ML estimates (not calculations).

V$_{2}$YbCaBa$_{2}$SbO$_{12}$ (space group P$\bar{1}$, #2) was studied in ML-HSE06, where its estimated E$_{g}$^dir equals 4.3 eV. YIrAl11 (space group C2/m) was studied in ML-r2SCAN, where its max. plasma freq. equals 6.4 eV. Within ML-r2SCAN, Al$_{3}$Ru$_{4}$Fe$_{2}$ (space group C2/m, #12) is found to have an optical dielectric constant (imaginary part, 633 nm) of 28. Within ML-HSE06, ordered CsTa0.5Nb1.5GaO6 (space group P-1) is found to have an estimated E$_{g}$^dir (with SOC) of 2.4 eV. Ag$_{2}$CoSc$_{3}$ (space group Cmmm, #65) was studied in ML-r2SCAN, where its Fermi-level density of states equals 0.63 per eV per atom. La$_{8}$AsTe$_{3}$Pd$_{3}$ (space group R$\bar{3}$m, #166) was studied in ML-r2SCAN+rVV10, where its smallest principal plasma frequency equals 1.5 eV. K$_{2}$MnO$_{6}$P (space group C2/m, #12) was studied in ML-r2SCAN+U, where its estimated E$_{g}$^dir equals 1.0 eV. Au$_{2}$Sn$_{2}$ZnAlSr$_{8}$ (space group C2/m, #12) was studied in ML-r2SCAN, where its reflectivity at 650 nm equals 52 %. Rb3PaNd2Se6 (space group C2/m) was studied in ML-r2SCAN+rVV10, where its resistivity–mean free path product along the best axis equals 72 ×10⁻¹⁶ Ω m². Dy$_{3}$SbO$_{3}$ (space group C2/m, #12) was studied in ML-r2SCAN, where its density-of-states mass m$_{d}$* for holes equals 1.2 m0. Within ML-r2SCAN with HSE06 band edges, Ba$_{\mathrm{Zn}}$ in BaZn$_{2}$As$_{2}$O$_{8}$ (space group P2$_{1}$/c, #14) (in the growth regime where the defect forms most readily) (remark: further charges may be stable) is found to have a defect formation energy at the valence band maximum (q = +2) of 0.7 eV. CrAu8Ga (space group Amm2) was studied in ML-r2SCAN, where its width of the hyperbolic frequency range equals 0.00 eV.